Please note that all values here are machine-learned estimates of the indicated method's results, not actual calculations or measurements. Some random noise has been added.

The estimated HSE06 number for the full dissociation energy (cost of separating the cluster into a vacancy and individual dopants, all neutral) of the vacancy-centred TeS2V cluster in silicon is about 8.26 eV.
At the estimated r2SCAN+rVV10 level, the relaxed separation energy per unit area for the Mg(0001)/calcium hexaboride-type LaB6(111) boundary decorated with 1.15 ML of F (remark: this method has passed no lab check, and failed one on pairs that react) is 0.5 J/m2.
What does estimated r2SCAN give for the segregation energy per atom (most stable interface position minus a position inside the semiconductor) of the F_i defect at an interface site in the Ni2B/Si(111) stack (remark: an idealized interface)? about -0.88 eV.
For the impurity-modified work of separation of the interface between Pt(111) and ZrO2(001) (tetragonal zirconia structure) containing 9.0 atoms/nm² of N (remark: not checked against measurements), estimated r2SCAN yields 0.00 J/m².
The estimated r2SCAN value of the best-site segregation energy for an interface between Ti3Rh5 (relaxed from COD 1523696) and Si(110) containing As occupying one Si site (remark: an idealized interface) is about -0.53 eV.
Modelling a monovacancy with two Se and two Be substituted in its first shell in Ge with estimated HSE06, one finds that the total association energy (energy released when the vacancy and all dopants come together, all species neutral) is 6.2 eV.
According to estimated HSE06, the binding energy (separated minus paired, all defects neutral) for the 1NN complex of Co on the Ga sublattice with the Ag_Ga substitutional defect in GaAs equals 0.41 eV.
System: the defect in germanium made by adding a single Mn interstitial to a complex of one vacancy and three Se on adjoining lattice sites; functional: estimated HSE06; attachment energy (one extra neutral interstitial joining a neutral cluster, positive if bound): 1.52 eV.
